Tc3Ru electrode on HfSiO4, with 7 O/nm² at the interface by ML-r²SCAN (remark: a learned potential made the glass; this method failed a lab check) -> effective work function (EWF) 5.33 eV
Ta2O5(111) (B-type pentoxide type) covered by RuAl(110) by ML-r2SCAN+rVV10 with HSE06 band edges -> Schottky barrier height for electrons 1.11 eV
Mg2GeTe4 (Ama2), (013) slab by ML-r²SCAN -> surface formation energy 0.31 J/m²
VNiGa (I4mm) by ML-r²SCAN -> plasma energy ħω_p 3.55 eV
W3SeO12 (P1) by ML-r2SCAN+U -> electronic contribution to the dielectric constant 5.47
Au2SbTe2 (P-3m1), (01-13) surface by ML-r2SCAN+rVV10 -> vacuum work function 4.76 eV
Ba2OBr2 (Ibam), at 300 K by ML-r2SCAN+rVV10 -> isotopically pure lattice thermal conductivity 1.05 W/(m·K)
W15Si38N47 glass (at.%, density 2.972 g/cm³) by ML-r²SCAN (remark: a learned potential made the glass) -> ε(0) 10.0
InSnS3 (R-3) by ML-r2SCAN+rVV10 -> elastic shear modulus 18.5 GPa
ZnMgSi2N4 (Cc), (22-1) slab by an ML model of the study of adsorption in HSE06 (starting from r2SCAN's structures) -> ΔE_ads(OH) at the HSE06 level -0.52 eV
LaTa3O9 (Pnma) by ML-r²SCAN -> B0 182 GPa
PtIrTe4 (P2/m) by ML-PBEsol -> ρ(300 K) 25.3 μΩ-cm